Within ML-r²SCAN+rVV10, the (1 1 0) face of Bi2ScS4Br (C2/m) is found to have an ionization energy of 6.38 eV.
Within ML-DFT-r2SCAN, the (1 0 0) face of iron(II) niobate (C2/c) is found to have an ionization energy of 4.38 eV.
The (1 1 0) face of ordered CsSn0.5Ge0.5F3 (Fm-3m) was studied in ML-DFT-r2SCAN, where its ionization energy equals 5.11 eV.
Within ML-r²SCAN+rVV10, the (1 0 2) face of Ag2FeBr4 (I-42m) is found to have an ionization energy of 5.80 eV.
Within ML-r²SCAN+rVV10, the (3 0 1) face of ZnBe4Se5 (P21) is found to have an ionization energy of 6.26 eV.
Within ML-r²SCAN+rVV10, the (0 0 1) face of RbCaZnCl5 (C2/c) is found to have an ionization energy of 7.42 eV.
The (1 1 0) face of Hg2ZnSeS2 (Cmc21) was studied in ML-DFT-r2SCAN, where its ionization energy equals 5.86 eV.
Within ML-DFT-r2SCAN, the (1 0 0) face of LaY2GaO6 (Cmc21) is found to have an ionization energy of 5.10 eV.
The (10-10) surface of Ba2NdSm3Zn2S10 (P-6m2) was studied in ML-r²SCAN+rVV10 (remark: 4f levels left out), where its ionization energy equals 5.34 eV.
The (10-14) face of YIn(BO3)2 (R-3) was studied in ML-r²SCAN+rVV10, where its ionization energy equals 6.61 eV.
Within ML-r²SCAN+rVV10, the (1 0 0) face of Zr2O2SeS (P4mm) is found to have an ionization energy of 6.01 eV.
The (0 1 0) face of Ca2ZrSnSi2O10 (P-1) was studied in ML-DFT-r2SCAN, where its ionization energy equals 6.63 eV.